Approximate values from a learned model:

Calculations on the point defect La<sub>Ti</sub> in Li<sub>2</sub>TiS<sub>3</sub> in Fddd (under the most favorable growth conditions for the defect) with ML-r²SCAN+rVV10 with HSE06 band edges (remark: further charges may be stable) yield a defect formation energy at the valence band maximum (q = +1) of 2.64 eV.

With ML-r²SCAN with HSE06 band edges, we obtain for the point defect H<sub>i</sub> in BaLa<sub>2</sub>Sc<sub>2</sub>O<sub>7</sub> in P4<sub>2</sub>/mnm (under the most favorable growth conditions for the defect) (remark: further charges may be stable) a defect formation energy at the valence band maximum (q = +1) of -1.75 eV.

With ML-r²SCAN+rVV10 with HSE06 band edges, we obtain for a F-for-Te substitution (F(Te)) in Ag2MgSiTe4 in I-42m, No. 121 (growth conditions giving the lowest defect formation energy) (remark: further charges may be stable) a defect formation energy at the valence band maximum (q = +1) of 1.60 eV.

With ML-r²SCAN with HSE06 band edges, we obtain for the point defect Pt<sub>Ta</sub> in Ta<sub>2</sub>Pt<sub>3</sub>S<sub>8</sub> in Pbam (under the most favorable growth conditions for the defect) (remark: further charges may be stable) a defect formation energy at the valence band maximum (q = +1) of 1.92 eV.

With ML-r²SCAN with HSE06 band edges, we obtain for the point defect Cl<sub>O</sub> in indium borate in Pnma (under the most favorable growth conditions for the defect) (remark: further charges may be stable) a defect formation energy at the valence band maximum (q = +1) of -0.52 eV.

With ML-r²SCAN with HSE06 band edges, we obtain for the point defect As<sub>Ge</sub> in Sr<sub>3</sub>Al<sub>3</sub>Ge<sub>2</sub>SbO<sub>14</sub> in P321 (under the most favorable growth conditions for the defect) (remark: further charges may be stable) a defect formation energy at the valence band maximum (q = +1) of -2.93 eV.

Calculations on F on S's site in Cu2ZnSiS4 in I-42m (in the growth that favours it most) with ML-r²SCAN with HSE06 band edges (remark: further charges may be stable) yield a defect formation energy at the valence band maximum (q = +1) of 0.63 eV.

With ML-r²SCAN with HSE06 band edges, we obtain for interstitial Se in Mg5SeS4 in I4/mmm (in the growth that favours it most) (remark: further charges may be stable) a defect formation energy at the valence band maximum (q = +1) of 2.34 eV.